Approximate values from a learned model.

Calculations on a CrNb2Se4(010) slab in Pbcm, #57 with ML-r²SCAN yield a work function of 4.61 eV.